## Ca₂Sr₃Ba₃Ge₄ [Ibam], (010) facet, from the bulk band edges
ML-r2SCAN meta-GGA results
ionization potential: 2.1 eV

## CuSi2O5 [Pnnm], (110) surface, from the bulk band edges
ML-r2SCAN meta-GGA results
ionization potential: 7.4 eV

## AlAcO₃ [R3̄c], (112̄0) facet, from the bulk band edges
ML-HSE06 hybrid DFT results
ionization potential: 7.4 eV

## Sr₅Ge₂P₆ [Pbam], (010) facet, from the bulk band edges
ML-r²SCAN+rVV10 results
ionization potential: 2.0 eV